Surrogate-model predictions

| Crystal | Symmetry | Case | Theory | Migration barrier [eV] |
|---|---|---|---|---|
| HfO2 | Pca21, orthorhombic | diffusion of interstitial palladium, polar orthorhombic, net charge +4 | estimated r²SCAN | 2.94 |
| YF3 | Pnma, orthorhombic | diffusion of interstitial arsenic, orthorhombic, singly positive | ML-r²SCAN | 0.98 |